Machine-learning estimates, not calculations

compound & theory & work of separation per unit area [J m⁻²] \\
\hline
SrMg(110) deposited on Ti$_{2}$C(100) & surrogate r2SCAN+rVV10 & 1.8 \\